Crystal & Space group & Case & Theory & Remark & Result \\
\hline
Sc4SeS5 & C2/m & interstitial H & ML-DD-RSH-CAM & further charges may be stable & transition level above valence band (+1/0) 1.25 eV \\
P4132 Nb3Al2C(110) on Pnnm FeP2(101) & - & - & ML-r2SCAN+rVV10 with HSE06 band edges & this method failed a lab check & electron barrier 0.70 eV \\
C1 Rh3 Tb1 & Pm-3m, #221 & - & ML-r²SCAN & - & energy of formation -0.55 eV per atom \\
AlGaAs2(001) covered by ZrB2 & - & - & ML-r²SCAN & - & interface energy 1.58 J/m² \\
Cu1 Sc1 Se3 Sr1 & P2_1/m, #11 & chlorine atom occupying a selenium lattice site (ClSe) & ML-r2SCAN with HSE06 band edges & further charges may be stable & transition level above valence band (+1/0) 1.24 eV \\
As4 Ge1 K1 Li1 Zn1 & I-4, #82 & - & ML-r2SCAN and r2SCAN+rVV10 & - & static permittivity 13.3 \\
Ag2 Ga8 Mg1 & C2/m, #12 & - & ML-r²SCAN & - & plasma frequency 6.25 eV \\
66.7Bi2O3·33.3SnO2 glass & - & - & ML-r2SCAN+rVV10 & a learned potential made the glass & formation energy -1.41 eV/atom \\
Co1 Mg3 Ni4 & P4/mmm, #123 & - & ML-r²SCAN & - & plasma frequency 4.84 eV \\
Al1 Mg3 Sc2 & P6_3/mmc, #194 & - & ML-r²SCAN & - & plasma frequency 3.33 eV \\
InSbTe4 & I4/mmm & - & ML-r2SCAN+rVV10 & - & estimated band gap 0.00 eV \\
hexagonal Re(0001)/orthorhombic PdSe2(001) interface & - & - & ML-r2SCAN+rVV10 with HSE06 band edges & this method failed a lab check & electron barrier 0.36 eV \\
Fe5 Ga3 La2 Mg4 Mn2 & P-4m2, #115 & - & ML-r²SCAN & - & plasma frequency 1.98 eV \\
InAs(001) covered by HfPt3 & - & - & ML-r²SCAN & - & interface energy 1.17 J/m² \\
Al(001)/TiN(001) interface & - & - & ML-r2SCAN+rVV10 & this method failed a lab check & work of separation 1.39 J/m² \\
Ru3Tl on amorphous HfO2 & - & - & ML-r²SCAN & a learned potential made the glass; this method failed a lab check & effective work function 4.17 eV \\
Fm-3m Ca(110) on P-43m Cu3NbSe4(100) & - & - & ML-r2SCAN+rVV10 with HSE06 band edges & this method failed a lab check & electron barrier 0.49 eV \\
Hf6 Ni1 Pt1 Si3 Te3 & C2/m, #12 & - & ML-r²SCAN & - & plasma frequency 2.22 eV \\
Ag1 Hg2 La1 Te8 Zn4 & Imm2, #44 & temperature: 300 & ML-r²SCAN & - & mean lattice thermal conductivity with one isotope of each element at 300 K by the Boltzmann equation in r2SCAN 0.74 W/(m K) \\
Au2 Sb3 & R-3m, #166 & - & ML-r²SCAN & - & plasma frequency 8.04 eV \\
Sc3W/a-Al2O3 gate stack & - & - & ML-r²SCAN & a learned potential made the glass & unrelaxed work of separation 4.12 J/m² \\
tetragonal Ni2B(101)/rhombohedral La4Ti3O12(0001) & - & - & ML-r2SCAN+rVV10 & this method failed a lab check & work of separation 1.53 J/m² \\
(11-23) ordered MgSe0.2S0.8 surface & R3m, #160 & from the bulk band edges & ML-HSE & - & ionization potential 6.39 eV \\
Ca2CrTaO6 & P21/c & Cr and Ta on each other's sites, charge: 0 & ML-r2SCAN+U & - & energy to exchange two nearby atoms 0.68 eV \\
RhRu & Pmma & (100) surface & ML-r²SCAN & - & adsorption energy of Cl by r2SCAN -1.53 eV \\
bilayer CdLu2S4 & - & - & ML-r2SCAN+rVV10 & this method failed a lab check & work of separation 0.369 J/m² \\
Ti7Te28Se65 glass & - & - & ML-r2SCAN+rVV10 & a learned potential made the glass & density 4.75 g/cm³ \\
bilayer Cu3Te2O6Br2 & - & - & ML-r2SCAN+rVV10 & this method failed a lab check & work of separation 0.272 J/m² \\
Br1 Cl6 H1 Tc1 & P1, #1 & - & ML-r2SCAN+rVV10 & - & mean electron mass 18.3 electron masses \\
cubic NaCl(110)/orthorhombic Sr2In2O5(100) stack & - & - & ML-r2SCAN+rVV10 with HSE06 band edges & - & valence offset (film less substrate) -2.83 eV \\
Ni(111)/Li3PO4(010) interface & - & - & ML-r2SCAN+rVV10 with HSE06 band edges & - & electron barrier 4.32 eV \\
Be3 N3 O1 P1 & Cmc2_1, #36 & - & ML-r2SCAN+rVV10 & - & mean electron mass 0.57 electron masses \\